Formula; Space group; Functional; Formation enthalpy [eV atom⁻¹]
MgMnCoP12Pd; C2/m; ML-r²SCAN+rVV10; -0.3